Task: estimate the ML-r²SCAN+rVV10 result for tetragonal Zn3P2(001) covered by tetragonal HfO2(100) (remark: this method failed a lab check).
Answer: work of separation 1.12 J/m²

Task: estimate the ML-r²SCAN+rVV10 result for cubic SrZrO3(100) covered by monoclinic V2O5(001) (remark: this method failed a lab check).
Answer: work of separation 0.70 J/m²

Task: estimate the ML-r²SCAN+rVV10 result for tetragonal TeO2(100) covered by rhombohedral AgScO2(0001) (remark: this method failed a lab check).
Answer: work of separation 1.23 J/m²

Q: What does ML-r²SCAN+rVV10 give for cubic ScNiBi(110) covered by orthorhombic CoGe2(201) (remark: this method failed a lab check)?
A: The work of separation is 2.17 J/m².

Q: What does ML-r²SCAN+rVV10 give for Pa-3 CuS2(100) on P4/mbm RbAlF4(001) (remark: this method failed a lab check)?
A: The work of separation is 0.19 J/m².

Task: estimate the ML-r²SCAN+rVV10 result for C2/m Ni3Sn4(100) on Pnma YF3(010) (remark: this method failed a lab check).
Answer: work of separation 0.55 J/m²

Task: estimate the ML-r²SCAN+rVV10 result for rhombohedral KLuS2(0001) covered by tetragonal CuMnAs(001) (remark: this method failed a lab check).
Answer: work of separation 0.33 J/m²

Q: What does ML-r²SCAN+rVV10 give for Fm-3m ThGe(100) on P63/mmc Ti2AlC(0001) (remark: this method failed a lab check)?
A: The work of separation is 3.04 J/m².